Approximate values from a learned model for possibly hypothetical materials (not first-principles results)

With ML-r²SCAN, we obtain for ScHfZrIn in P4/nmm, no. 129 a plasma frequency of 2.88 eV.
With ML-r²SCAN, we obtain for Hf2Al5Pt in Pbam, no. 55 a plasma frequency of 4.54 eV.
Calculations on Cs2GaMg2 in Immm with ML-r²SCAN yield a plasma energy in r2SCAN of 2.87 eV.
Calculations on CaCuSnS2 in P2_1/m, no. 11 with ML-r²SCAN+rVV10 yield a plasma frequency of 2.66 eV.